Rough figures, taken from calculations and perturbed at random

## diamond-cubic Ge (Fd-3m), complex of In substituting for Ge and the As-on-Ge substitution at nearest-neighbour separation
approximate HSE06 results
binding energy (positive if they attract) (As_Ge(+1) + In_Ge(-1) → As_Ge–In_Ge(0)): 0.45 eV

## periclase (MgO), complex of Ga in place of one Mg atom and a H interstitial
approximate HSE06 results
fixed-charge binding energy (q = +2): -0.46 eV